Surrogate-model predictions

Compound, Method, Separation work [J/m2]
Pm-3m CoGa(111) on top of Fm-3m ScSb(100), ML-estimated r2SCAN+rVV10, 2.36